Estimated by a model fitted to DFT

formula, symmetry, system, functional, remark, result
LaAlO3, R-3c, "Re migration by the interstitial mechanism, rhombohedral, charge +3", ML-predicted r2SCAN, -, migration barrier 2.1 eV
4H-SiC, P63mc, Se on the Si sublattice next to the Be_Si substitutional defect, estimated HSE06, -, defect-pair binding energy for Be_Si(-2) + Se_Si(+1) → Be_Si–Se_Si(-1) 1.2 eV
quartz (SiO2), P3221, O at an interstitial site directly beside one F atom in an interstitial position, estimated HSE06, shallow levels aren't counted, transition level for -1/-3 relative to the VBM 5.3 eV
wurtzite GaN, -, single Mn atom replacing Ga as a nearest neighbour of one Cu atom in an interstitial position, ML-predicted HSE06, -, binding energy for Mn_Ga(+1) + Cu_i(+1) → Mn_Ga–Cu_i(+2) 0.38 eV